# Estimates from a network trained on simulations (not calculations)

With ML-r2SCAN meta-GGA, we obtain for Cs3PoF8 (space group #121) a bulk modulus of 24.5 GPa.

With ML-HSE06 with spin–orbit coupling, we obtain for the junction between Al0.25In0.75As and Al0.9375Ga0.0625As0.0625P0.9375, (110) orientation, at the in-plane lattice constant of InP (remark: this method failed a lab check) an electron barrier from the first layer into the second of 0.10 eV.

With ML-HSE06 with spin–orbit coupling, we obtain for the junction between Ga0.625In0.375As and AlP0.0625As0.9375, (001) orientation, at the in-plane lattice constant of GaAs (remark: this method failed a lab check) an electron barrier from the first layer into the second of 0.42 eV.

With ML-r2SCAN+rVV10, we obtain for Ir(001) on Pt2Si(100) (ThH2 structure) (remark: this method failed a lab check) a work of separation of 4.27 J/m².

With ML-r2SCAN meta-GGA, we obtain for Zr3PbCa2O9 (space group #62) an energy of formation of -3.31 eV per atom.

Calculations on BaNaSb (space group #194) with ML-r2SCAN meta-GGA yield a mean lattice thermal conductivity with one isotope of each element at 300 K by the Boltzmann equation in r2SCAN of 1.80 W/(m K).

Calculations on Sb(Te) in AlAuTe2 (space group #72) with ML-HSE06 hybrid DFT (remark: further charges may be stable) yield a transition level above valence band (0/-1) of 0.27 eV.

Calculations on diamond(100) contacted by Zr2Si with ML-r2SCAN with HSE06 band edges (remark: this method failed a lab check) yield an electron barrier of 3.97 eV.